Estimates from a network trained on simulations for real and hypothetical materials (not first-principles results).

| compound | space group | system | method | remark | midgap formation energy [eV] |
|---|---|---|---|---|---|
| Ca2 O4 Ti1 | P2₁/c, no. 14 | oxygen vacancy, optimal growth conditions for forming the defect | ML-r2SCAN with HSE06 band edges | further charges may be stable | -0.44 |
| Al38 N39 V1 | Cm, no. 8 | vanadium vacancy, optimal growth conditions for forming the defect | ML-r2SCAN with HSE06 band edges | further charges may be stable | 4.08 |
| Hf3O3N2 | Cm | S on N's site, in the growth that favours it most | ML-r2SCAN with HSE06 band edges | further charges may be stable | 1.84 |
| S3 Se3 Th1 W2 | P2₁/c, no. 14 | tungsten self-interstitial, optimal growth conditions for forming the defect | ML-r2SCAN with HSE06 band edges | further charges may be stable | 4.23 |